It is known that B13Ru has an ML-estimated α_L of 7.8 10⁻⁶/K.

It is known that Sr4YB3O10 has an ML-estimated α_L of 12 10⁻⁶/K.

It is known that Pr2Si2Se7 has an ML-estimated α_L of 10 10⁻⁶/K.